Approximate values from a learned model for real and hypothetical materials (not first-principles results):

Calculations on Sc6Rh5Ga (space group Cmmm) with ML-r2SCAN yield a states at Fermi level of 0.418 per eV per atom.
Calculations on the silver thallium fluoride AgTl<sub>4</sub>F<sub>5</sub> (space group #87) with ML-r2SCAN + SOC yield a conduction spin splitting coefficient α of 0.0000 eV Å.